Approximate values: calculated results with some random noise added.

The approximate r2SCAN value of the migration barrier height along [0 0 1] for Ti migration by the interstitial mechanism in Si2N2O (Cmc21, orthorhombic, charge +2, unpaired electrons: 2) is 1.2 eV.
Entry for diffusion of interstitial gallium in α-quartz silicon(IV) oxide (singly positive): approximate HSE06 migration barrier height along [0 0 1] = about 0.0 eV.
In approximate HSE06, the migration barrier height along [0 1 0] associated with N migration by the interstitial mechanism in Ga2O3 (C2/m, β-phase, charge +1, unpaired electrons: 2) (remark: If the spin changes on the way, to 0 unpaired electrons, the barrier in r2SCAN could be as low as 1.16 eV, or lower if opposite spins part; If the spin changes on the way, to 0 unpaired electrons, the barrier in HSE06 could be as low as 1.17 eV, or lower if opposite spins part; In r2SCAN, in the smaller cell, this record's own spin lies at only 1.11 eV at the highest saddle of the path with 0 unpaired electrons) is about 2.10 eV.
For the barrier to migration along the (0 0 1) plane for diffusion of interstitial platinum in tetragonal tin(II) oxide (net charge 0), the approximate HSE06 value is 0.3 eV.
When V_In-mediated Ti_In diffusion in zinc-blende indium monophosphide (doubly negative) is treated with approximate r2SCAN, the E_m (3D) is about 1.43 eV.
The approximate r2SCAN data give the migration barrier height along [0 1 0] for La migration by the interstitial mechanism in InGaZnO4 (P2/m, ordered crystalline, charge +3) (remark: In r2SCAN another form that isn't compact lies up to 0.5 eV below the one that the barrier counts from) as about 1.8 eV.
If approximate HSE06 is used for diffusion of interstitial aluminum in rock-salt magnesium monoxide (triply positive), the resulting E_m (3D) is about 0.94 eV.
If you need the E_m (3D) for diffusion of interstitial carbon in bixbyite scandium sesquioxide (doubly negative), approximate r2SCAN gives 1.8 eV.
Note that the approximate r2SCAN E_m (3D) for diffusion of interstitial antimony in zinc-blende boron nitride (triply positive) (remark: r2SCAN's barrier changed by -0.38 eV from the smaller supercell to the larger, so it may not be converged in the cell's size) is about 6.1 eV.
The E_m (3D) obtained with approximate r2SCAN for diffusion of interstitial germanium in fluorite-type calcium difluoride (net charge 0) is about 0.82 eV.
